Properties predicted by machine learning (not first-principles results):

crystal	symmetry	case	theory	result
MgTiPt2	Fm-3m	(110) surface	ML-RPBE	E$_{ads}$(N) from RPBE -0.83 eV
Sc2InN	Cmcm	(150) surface	ML-r2SCAN	r²SCAN adsorption energy of O -2.48 eV
AgLa$_{3}$Ru(110) slab	P-1	-	ML-RPBE	E$_{ads}$(S) from RPBE -3.07 eV
RbGaTe3Pt3C10	P4/mmm	(201) surface	ML-r2SCAN	OH adsorption energy (r2SCAN) -0.23 eV
EuHIO(20-1) slab	C2/m	-	ML-RPBE	E$_{ads}$ of CO (RPBE) -0.23 eV
As$_{8}$Ir$_{3}$P$_{6}$Pt$_{4}$(170) slab	P2/m	-	an ML model of the study of adsorption in HSE06+D4 (starting from r2SCAN's structures)	Cl adsorption energy (HSE06+D4) -0.90 eV
GeNb$_{2}$(210) slab	Pnma	-	ML-RPBE	E$_{ads}$(C) from RPBE 1.38 eV
GaNa$_{2}$O$_{8}$RhTi$_{2}$(010) slab	P2$_{1}$2$_{1}$2$_{1}$	-	an ML model of the study of adsorption in HSE06+D4 (starting from r2SCAN+rVV10's structures)	O adsorption energy (HSE06+D4) 2.33 eV
CuSn	P213	(100) surface	ML-r2SCAN	NH$_{3}$ adsorption energy (r2SCAN) -0.56 eV
Bi$_{24}$HfS$_{4}$Se$_{12}$Sn$_{3}$Te$_{12}$(130) slab	Cm	-	ML-r2SCAN	r²SCAN adsorption energy of O 0.19 eV
CuNi$_{3}$Si$_{4}$(011) slab	Pm	-	ML-r2SCAN	H$_{2}$O adsorption energy (r2SCAN) -0.76 eV
Ca$_{3}$P$_{4}$Si$_{2}$(001) slab	C2/c	-	ML-r2SCAN	r²SCAN adsorption energy of C 3.73 eV
BeO$_{4}$Te(100) slab	I-4	-	ML-RPBE	E$_{ads}$(N) from RPBE 2.55 eV
Ba$_{8}$NiRh$_{2}$(11-2) slab	C2/m	-	ML-RPBE	E$_{ads}$(H) from RPBE -0.52 eV
SiNb4Mo3	Pmmm	(001) surface	ML-RPBE	E$_{ads}$ of CO (RPBE) -2.15 eV
Ba$_{2}$Rh$_{3}$(010) slab	Cmce	-	an ML model of the study of adsorption in HSE06+D4 (starting from r2SCAN's structures)	Cl adsorption energy (HSE06+D4) -2.83 eV